Surrogate-model predictions

[estimated HSE06] HfZrO₄ (Pc, No. 7), complex formed by a substitutional lutetium impurity at the hafnium site and a substitutional silicon impurity at the zirconium site, ordered alloy: pair binding energy (positive = bound) for (Lu_Hf–Si_Zr) (q = 0) formed from Lu_Hf (q = -1) + Si_Zr (q = +1) = 0.38 eV
[estimated HSE06] ZnO, complex formed by a substitutional iodine impurity at the oxygen site and a sodium interstitial defect: pair binding energy (positive = bound) for neutral pair from neutral constituents = -0.28 eV
[ML-predicted HSE06] monoclinic HfO2 (P21/c), interstitial Cu next to interstitial Mn: pair binding energy (positive = bound) for neutral pair from neutral constituents = 1.47 eV
[ML-predicted HSE06] diamond cubic Si (Fd-3m), Pd on Si's site next to Se on Si's site (remark: shallow levels aren't counted): (2+/+) thermodynamic transition level above the valence band edge = 0.26 eV